Output of a DFT surrogate for materials that may not exist (not simulated directly).

With ML-r2SCAN+rVV10, we obtain for amorphous Hf30.2B3.7O66 (remark: a learned potential made the glass) a dens. of 8.9 g/cm³.
With ML-r2SCAN+U and HSE06, we obtain for MnNi5GeSbO11 (P1) a static relative permittivity of 11.
With ML-r2SCAN+rVV10, we obtain for Tl2Sc2US6 (P31c) a heat of formation of -1.6 eV/atom.
With ML-RPBE, we obtain for the (10-11) Pd5Be4Ge surface (R-3m) a ΔE_Cl (RPBE) of -1.2 eV.
Calculations on N on O's site in Rb2NiSi5O12 (P2/c) (in the growth that favours it most) with ML-r2SCAN with HSE06 band edges (remark: further charges may be stable) yield a defect formation enthalpy with the Fermi energy at midgap of 1.8 eV.
With ML-r2SCAN, we obtain for the (100) AlBe13 surface (Fm-3c) a surface formation energy of 1.9 J m⁻².
With ML-r2SCAN, we obtain for the neutral Cd vacancy (V_Cd) in MgCdSi2As4 (I-4) (Cd-rich conditions) a formation energy E_f of 2.7 eV.
With ML-r2SCAN, we obtain for Pt9Cu2In (P4/mmm) a plasma frequency ω_p of 5.2 eV.
With ML-r2SCAN+rVV10, we obtain for K2TiInCoSiSe6 (Cm) an average linear thermal expansivity at T = 300 K of 20 ppm/K.
With ML-r2SCAN+rVV10, we obtain for GaF3(10-14) with a ZnSe(110) overlayer (remark: this method failed a lab check) a work of separation of 0.7 J m⁻².
With ML-GW (G0W0@r2SCAN), we obtain for Mg4ZnTe5 (Pnn2) an estimated band gap of 3.6 eV.
With ML-r2SCAN+U and HSE06, we obtain for K4HgNi3F12 (R-3m) a static relative permittivity of 8.